Estimates for ideal, clean interfaces

Formula  Functional  Remark  Work per unit area to separate the interface into two free surfaces [J/m2]
Pm-3m ZrRh3(110) on P-3m1 Sb2Te(0001)  estimated r2SCAN+rVV10  -  2.9
orthorhombic TaNi3 (001)/rhombohedral barium hexafluorostannate (11-20) interface  estimated r2SCAN+rVV10  this method failed a lab check: work of separation  0.5
cubic indium phosphide (110)/tetragonal copper aluminum ditelluride (001) interface  estimated r2SCAN+rVV10  -  0.8
cubic hafnium nitride (100)/orthorhombic silver metasilicate (001) interface  estimated r2SCAN+rVV10  this method failed a lab check: work of separation  2.3
rhombohedral LaCuO3 (01-12)/tetragonal zirconium silicon selenide (001) interface  estimated r2SCAN+rVV10  -  0.6
cubic ScPd3 (100)/cubic lanthanum tristannide (110) interface  estimated r2SCAN+rVV10  -  2.7
cubic Nb3Pt (100)/tetragonal Na4OI2 (001) interface  estimated r2SCAN+rVV10  this method failed a lab check: work of separation  0.6
P42/mnm MnF2(100) on I222 Ag2BaSnS4(001)  estimated r2SCAN+rVV10  -  0.5
cubic trimolybdenum silicide (110)/orthorhombic ScAlN2 (010) [wurtzite (10-10)] interface  estimated r2SCAN+rVV10  this method failed a lab check: work of separation  3
P-3m1 Sc2C(01-11) on P-3m1 MgI2(01-11)  estimated r2SCAN+rVV10  this method failed a lab check: work of separation  0.7
cubic VTc (110)/orthorhombic Hf3AlN (001) interface  estimated r2SCAN+rVV10  -  4.3
cubic cobalt (100)/tetragonal Sr4P2O (001) interface  estimated r2SCAN+rVV10  this method failed a lab check: work of separation  1.5